Neural-network predictions for possibly hypothetical materials (not first-principles results):

[ML-r2SCAN] intermetallic Ti4NiAg [P4/mmm, no. 123]: plasma frequency = 3.47 eV
[ML-HSE06] amorphous Sb19Ge16Ga10Se55 (remark: a learned potential made the glass): predicted gap without tail states = 1.94 eV
[ML-r2SCAN] melt-quenched amorphous W47N53 (at.%) (remark: a learned potential made the glass; the modulus is about 15% above a fully relaxed glass's): Young's modulus = 215 GPa
[ML-r2SCAN] ordered Mg0.75Hg0.25O [Pmn21, no. 31]: predicted band gap = 1.71 eV
[ML-r2SCAN+rVV10] amorphous In68La32 oxide (remark: a learned potential made the glass): formation energy = -2.40 eV/atom
[ML-HSE06] Zr2Ti4B3N3 [P4/mmm]: predicted band gap = 0.00 eV
[ML-r2SCAN] AgGeS(AsS4) [C2/c, no. 15]: hole mass = 1.53 m_e
[ML-r2SCAN] SrInSnTeAs3 [Pnma, no. 62], temperature: 300: mean lattice thermal conductivity with one isotope of each element at 300 K by the Boltzmann equation in r2SCAN = 1.13 W/(m K)
[an ML model of a learned potential] melt-quenched amorphous Ge9S91 (at.%): density = 2.10 g/cm³
[an ML model of the study of adsorption in HSE06+D4 (starting from r2SCAN's structures)] ScAl7 [Fm-3m], (111) surface: adsorption energy of COOH by HSE06+D4 = -1.50 eV
[ML-r2SCAN+rVV10 with HSE06 band edges] zirconium trisulfide [Cmcm, no. 63], Br_{S} defect (remark: further charges may be stable): transition level above valence band (+1/0) = 1.70 eV
[ML-HSE06 with spin–orbit coupling] Mg0.875Hg0.125Te/Hg0.3125Cd0.6875S0.0625Te0.9375 (substrate: CdTe(001)) (remark: this method failed a lab check): electron barrier from the first layer into the second = -1.10 eV
[ML-r2SCAN] Ge2Pd9Al [P4/mmm, no. 123]: energy of formation = -0.43 eV/atom
[ML-r2SCAN] interface between NbS and GaN(10-10): interface energy = 1.04 J/m²
[ML-r2SCAN] Ni2CrIn [P-4]: bulk modulus = 147 GPa
[ML-r2SCAN] KTaS2 [P63/mmc], at 300 K: isotopically pure lattice thermal conductivity = 14.5 W/(m K)